At the ML-r²SCAN level, Y3FeAlO7 (space group P63) shows an average electron effective mass of 2.9 m₀. At the ML-r²SCAN+rVV10 level, Na2GaH5 (space group C2) shows an average electron effective mass of 0.59 m₀. According to ML-r²SCAN+rVV10, Zr2I3Br2Cl (space group P1) has an average electron effective mass of 2.45 m₀. According to ML-r²SCAN+U+rVV10, BaCaCrF7 (space group P21/c) has an average electron effective mass of 20.5 m₀. At the ML-r²SCAN+rVV10 level, C14H8Cu2N6O (space group C2/c) shows an average electron effective mass of 3.9 m₀. According to ML-r²SCAN+rVV10, KCaAs (space group P4/nmm) has an average electron effective mass of 0.276 m₀. According to ML-r²SCAN+U, Cs2Na2NiPb3O10 (space group Pnnm) has an average electron effective mass of 0.74 m₀. At the ML-r²SCAN level, RaGeTeO6 (space group P-6c2) shows an average electron effective mass of 0.44 m₀. According to ML-r²SCAN+rVV10, GaSiTe3 (space group P-31m) has an average electron effective mass of 0.255 m₀. At the ML-r²SCAN+rVV10 level, Fr4H3F (space group Pm-3m) shows an average electron effective mass of 0.39 m₀. At the ML-r²SCAN+rVV10 level, Rb3Ca2CdCl9 (space group P21) shows an average electron effective mass of 0.56 m₀. According to ML-r²SCAN+rVV10, Sr3CaPI2N (space group P-1) has an average electron effective mass of 0.51 m₀.